Properties predicted by machine learning for materials that may not exist (not simulated directly):

Compound; Space group; Theory; Remark; Result
SiB4O8; Pba2; ML-r²SCAN; -; electron effective mass 0.69 electron masses
LaAl0.75Sc0.25O3/PbTiO3 on YInO3(001); -; an ML model of a dielectric-dependent hybrid + SOC; this method failed a lab check; electron barrier from the first layer into the second -2.43 eV